Estimated by a model fitted to DFT

surrogate r2SCAN+rVV10 run on film of Au(001) on SiO₂(100) (rutile structure) (remark: this method failed a lab check: a work of adhesion's change between two substrates) finished: reversible work per unit area to separate the interface into two free surfaces = 0.4 J/m^2
surrogate r2SCAN+rVV10 run on orthorhombic Y₃Ge₅(001) grown on hexagonal WSe₂(0001) (remark: this method failed a lab check: work of separation) finished: work per unit area to separate the interface into two free surfaces = 0.36 J/m^2
surrogate r2SCAN+rVV10 run on cubic Li₂Te(110) grown on tetragonal CaCrO₄(100) finished: work per unit area to separate the interface into two free surfaces = 0.68 J/m^2
surrogate r2SCAN+rVV10 run on cubic HfW₂(110) grown on cubic NdHg(110) finished: work per unit area to separate the interface into two free surfaces = 3.24 J/m^2
surrogate r2SCAN+rVV10 run on monoclinic Nb₂Se(001) grown on rhombohedral NiS(022̄1) finished: work per unit area to separate the interface into two free surfaces = 1.25 J/m^2
surrogate r2SCAN+rVV10 run on Be(0001) on BeAl2O4(100) (olivine structure) (remark: this method failed a lab check: a work of adhesion's change between two substrates) finished: reversible work per unit area to separate the interface into two free surfaces = 1.76 J/m^2
surrogate r2SCAN+rVV10 run on rhombohedral InF₃(101̄4) grown on rhombohedral RbSmSe₂(101̄4) finished: work per unit area to separate the interface into two free surfaces = 1.08 J/m^2
surrogate r2SCAN+rVV10 run on film of Ce(111) on B-terminated VB₂(0001) (aluminium diboride type) (remark: this method has passed no lab check, and failed one on pairs that react) finished: reversible work per unit area to separate the interface into two free surfaces = 4.48 J/m^2
surrogate r2SCAN+rVV10 run on hexagonal Ti₃SiC₂(0001) grown on hexagonal Ti₂AlN(0001) finished: work per unit area to separate the interface into two free surfaces = 5.98 J/m^2
surrogate r2SCAN+rVV10 run on orthorhombic SrHfO₃(001) grown on orthorhombic BaMgF₄(010) finished: work per unit area to separate the interface into two free surfaces = 0.99 J/m^2
surrogate r2SCAN+rVV10 run on hexagonal Zr₅Al₃C(0001) grown on tetragonal Ta₄N₅(100) finished: work per unit area to separate the interface into two free surfaces = 3.38 J/m^2
surrogate r2SCAN+rVV10 run on Cmc21 MoP2(111) on Pm-3m SrTl(110) finished: work per unit area to separate the interface into two free surfaces = 1.78 J/m^2